Approximate values from a learned model for possibly hypothetical materials (not simulated directly).

Calculations on a (112)-oriented surface of RbNa3Li4Be4F16 (Pnma, no. 62) (from the bulk band edges) with ML-r2SCAN yield an ionisation energy of 9.0 eV.
Calculations on a (111)-oriented surface of MgTa2N4 (Fd-3m, no. 227) (from the bulk band edges) with ML-HSE06 yield an ionisation energy of 3.6 eV.
With ML-r2SCAN, we obtain for a (001)-oriented surface of AcAgOS (P4/nmm, no. 129) (from the bulk band edges) an ionisation energy of 5.2 eV.
With ML-r2SCAN, we obtain for a (100)-oriented surface of Li2Cu(CO3)2 (Cm, no. 8) (from the bulk band edges) an ionisation energy of 6.3 eV.
Calculations on the (010) surface of CrO3 (Ama2) (from the bulk band edges) with ML-r2SCAN+rVV10 yield an ionisation energy of 8.8 eV.
With ML-HSE06, we obtain for a (001)-oriented surface of InAgCl4 (P2/c, no. 13) (from the bulk band edges) an ionisation energy of 7.9 eV.
With ML-r2SCAN, we obtain for the (100) surface of SnSe2 (Fd-3m) (from the bulk band edges) an ionisation energy of 6.1 eV.
With ML-r2SCAN+rVV10, we obtain for a (011)-oriented surface of Sr2MgHfS5 (Cmc21, no. 36) (from the bulk band edges) an ionisation energy of 6.1 eV.
Calculations on a (211)-oriented surface of cubic perovskite strontium metasilicate (from the bulk band edges) with ML-r2SCAN yield an ionisation energy of 6.2 eV.
Calculations on a (001)-oriented surface of Cr2W4O11 (P21/c, no. 14) (from the bulk band edges) with ML-HSE06 yield an ionisation energy of 5.1 eV.
Calculations on the (102) surface of Nb9SbO25 (I-4) (from the bulk band edges) with ML-r2SCAN yield an ionisation energy of 7.8 eV.
Calculations on a (001)-oriented surface of Ca8Hf2Nb3N13 (Cmcm, no. 63) (from the bulk band edges) with ML-HSE06 yield an ionisation energy of 4.5 eV.